Estimates, from a fitted model

For each compound: ML-estimated band gap [eV]; ML-estimated thermal conductivity k [W/(m K)]; ML-estimated characteristic Debye temperature [K]; ML-estimated T_m [kelvin]
SmScSb2O8 is 4.0, 4.97, 475, 1900
Na0.1Li0.9Si2N3 is 6.2, 14.5, 944, 1800
calcium strontium tungsten oxide (Ca0.6Sr0.4WO4) is 4.7, 2.88, 331, 1700
Na0.7K0.3AsSe2 is 1.9, 0.89, 176, 690
potassium lithium magnesium sulfide (KLiMgS2) is 4.3, 2.49, 355, 1300
Ga2Fe2B2O9 is 2.6, 7.7, 642, 1500
Cs2Hg2Te3 is 1.8, 0.323, 107, 860
Li2B1.98As0.02Se5 is 2.3, 2.23, 199, 740